Predictions of a model fitted to DFT for materials that may not exist

Task: estimate the ML-r²SCAN+U result for SrNiPdO4 in #74.
Answer: energy separation to the next valence band of the same spin 0.303 eV